Surrogate-model predictions

[estimated r2SCAN+rVV10] P6322 Ni3N(10-11)/I41md NbAs(101): work of separation per unit area = 3.54 J m⁻²
[estimated r2SCAN+rVV10] Pmmn Cu3Al(021)/R-3m Ge4As2Te7(0001) (remark: this method failed a lab check: work of separation): work of separation per unit area = 0.96 J m⁻²
[estimated r2SCAN+rVV10] Pnma Ir2Si(010)/P4/nmm WO3(001) (remark: this method failed a lab check: work of separation): work of separation per unit area = 0.95 J m⁻²
[estimated r2SCAN+rVV10] Fd-3m LaRu2(110)/Fd-3m YIr2(100): work of separation per unit area = 3.63 J m⁻²